According to ML-r2SCAN+rVV10 with HSE06 band edges, a film of orthorhombic AlGaN2(100) [wurtzite (11-20)] on tetragonal InGaSb2(100) [zincblende (110)] has a valence band offset of the film with respect to the substrate of -2.2 eV.